Surrogate-model predictions

ML-r2SCAN+rVV10 run on LaOF(101) (P4/nmm)/Ba2NF(0001) (R-3m) finished: separation work = 0.88 J/m^2
ML-r2SCAN+rVV10 run on TlF(100) (Pbcm)/ZrS3(001) (P21/m) finished: separation work = 0.27 J/m^2
ML-r2SCAN+rVV10 run on Li2Te(111) (Fm-3m)/SnO2(110) (P42/mnm) finished: separation work = 0.87 J/m^2
ML-r2SCAN+rVV10 run on P-3m1 SrMg2Bi2(0001) on F-43m InAs(110) finished: separation work = 0.7 J/m^2